Rough figures, taken from calculations and perturbed at random.

Going by approximate r2SCAN (VASP, relaxed), the ΔE_seg (bulk reference) for Sb_Si on the film side of the a-Pt₀.₅₀Si₀.₅₀/Si contact (sample 2, site 1, coordinated by 4 Pt) should be -0.36 eV.
The table lists the approximate r2SCAN+rVV10 with HSE06 band edges electron barrier from HfSe₂ into Mo₀.₅W₀.₅Se₂ for the MoₓW₁₋ₓSe₂ (x = 0.5)/HfSe₂ vdW heterojunction as 1.11 eV.
[approximate r2SCAN (Ansatz, unrelaxed)] The ΔE_seg (bulk reference) for gallium incorporated in the film on the silicon site surrounded by 7 titanium and 1 silicon atoms (site 7) in sample 15 of silicon contacted with amorphous Ti₀.₅₀Si₀.₅₀ is about -0.62 eV.
Our approximate DFT-r2SCAN estimate of the transition level ε(2+/0) measured from the VBM for a complex of an In-for-Ga substitution and the O vacancy in beta-Ga₂O₃ is about 1.46 eV.
For the Mo Σ5(310) grain boundary with substitutional O at the tight site, we find the approximate r2SCAN (Ansatz, on a learned potential's structure, mesh ang: 32) ΔE_seg per defect to be about -2.1 eV.
The value we adopt for the approximate r2SCAN with HSE06 band edges φ_Bp of a-HfO₂ with a largely disordered HfNi metal gate (remark: a learned potential made the glass; doubtful) is about 4.7 eV.
Approximate r2SCAN (VASP, unrelaxed, k points: 4, spin orbit: False) ΔE_seg (bulk reference) for substitutional In on Si site 3 of plane 5, with 4 Si nearest neighbors, in sample 8 of an amorphous Ti₀.₅₀Si₀.₅₀ contact to Si: about -0.20 eV.
This section concerns a complex of a Cl-for-S substitution and a Nb-for-Mo substitution in molybdenite (MoS₂) (P6₃/mmc), whose binding energy (Cl_S× + Nb_Mo′ → (Cl_S-Nb_Mo)′, positive if bound) in approximate DFT-r2SCAN is about -0.22 eV.
[approximate DFT-r2SCAN] The energy to transfer the dopant from the GaAs interior to the interface for a substitutional Se impurity (As or P site) at the In₀.₅Ga₀.₅P/GaAs(001) interface (sheet concentration of 1.56×10¹⁴ atoms/cm²) is -0.1 eV.
For reference, the approximate DFT-r2SCAN binding energy (N_O× + N_O••• → (N_O-N_O)•••, positive if bound) for a complex of a N-for-O substitution and a N-for-O substitution in rutile SnO₂ is about 3.29 eV.
If approximate DFT-HSE06 is used for P on Si's site next to P on Si's site in 3C-SiC (F-43m), the resulting binding energy (neutral defects, positive if bound) is about -0.29 eV.
Going by approximate DFT-r2SCAN, the upper-bound estimate of the three-dimensional migration energy barrier for diffusion of the Se_Si-V_Si complex in hexagonal C1 Si1 (P6₃mc, 4H, charge state -2) should be about 5.87 eV.
According to approximate r2SCAN (VASP, relaxed), the ΔE_seg (bulk reference) for Sn for Ge in plane 2 (site 5, with 3 Ge and 1 Si as neighbours) at a contact of amorphous Ti0.50(Si,Ge)0.50 on Si0.5Ge0.5, wide sample 9 equals -0.23 eV.
